Estimates from a network trained on simulations for known or invented materials (not simulated directly)

stack of two NdSeI monolayers by ML-r2SCAN+rVV10 (remark: this method failed a lab check) -> reversible work of separation per unit interface area 0.21 J/m²
stack of two YOCl monolayers by ML-r2SCAN+rVV10 (remark: this method failed a lab check) -> reversible work of separation per unit interface area 0.27 J/m²
stack of two Nb₃SiTe₆ monolayers by ML-r2SCAN+rVV10 (remark: this method failed a lab check) -> reversible work of separation per unit interface area 0.36 J/m²
stack of two Ca₂CuO₂I₂ monolayers by ML-r2SCAN+rVV10 (remark: this method failed a lab check) -> reversible work of separation per unit interface area 0.25 J/m²
stack of two CaSb₂F₁₂ monolayers by ML-r2SCAN+rVV10 (remark: this method failed a lab check) -> reversible work of separation per unit interface area 0.25 J/m²
stack of two SrCl₂O₄ monolayers by ML-r2SCAN+rVV10 (remark: this method failed a lab check) -> reversible work of separation per unit interface area 0.32 J/m²
stack of two InCl₃ monolayers by ML-r2SCAN+rVV10 (remark: this method failed a lab check) -> reversible work of separation per unit interface area 0.17 J/m²
stack of two V₂S₂O₇F₂ monolayers by ML-r2SCAN+rVV10 (remark: this method failed a lab check) -> reversible work of separation per unit interface area 0.40 J/m²
stack of two CrSiS₃ monolayers by ML-r2SCAN+rVV10 (remark: this method failed a lab check) -> reversible work of separation per unit interface area 0.27 J/m²
stack of two Sr₂CuO₂Br₂ monolayers by ML-r2SCAN+rVV10 (remark: this method failed a lab check) -> reversible work of separation per unit interface area 0.30 J/m²
stack of two TaTe₂Pd₂ monolayers by ML-r2SCAN+rVV10 (remark: this method failed a lab check) -> reversible work of separation per unit interface area 0.38 J/m²
stack of two Cd₃Te₄ monolayers by ML-r2SCAN+rVV10 (remark: this method failed a lab check) -> reversible work of separation per unit interface area 0.31 J/m²
stack of two CrAgP₂S₆ monolayers by ML-r2SCAN+rVV10 (remark: this method failed a lab check) -> reversible work of separation per unit interface area 0.25 J/m²
bilayer ZrHfSe4 by ML-r2SCAN+rVV10 (remark: this method failed a lab check) -> reversible work of separation per unit interface area 0.29 J/m²
bilayer GeC2S4 by ML-r2SCAN+rVV10 (remark: this method failed a lab check) -> reversible work of separation per unit interface area 0.25 J/m²
bilayer ZrNiTe by ML-r2SCAN+rVV10 (remark: this method failed a lab check) -> reversible work of separation per unit interface area 0.39 J/m²